amorphous B23.4Zn10.3P6O60.3 was studied in ML-r²SCAN with HSE06's shift (remark: a learned potential made the glass; this method failed a lab check), where its estimated Tauc band gap equals 5.80 eV.
Within ML-HSE06 with spin–orbit coupling, the SiGe (Ge fraction 0.84375)/In0.0625Ga0.9375As0.6875P0.3125 interface grown on Si0.5Ge0.5(110) (remark: this method failed a lab check) is found to have a band offset CBM(second layer) − CBM(first layer) of 0.15 eV.
amorphous Hf83Sr11Al6 oxide was studied in ML-r²SCAN+rVV10 (remark: a learned potential made the glass), where its mass density ρ_m equals 8.59 g/cc.
Li2Nb2O3F6 (P21/c) was studied in ML-r2SCAN meta-GGA, where its estimated VBM–CBM gap equals 4.20 eV.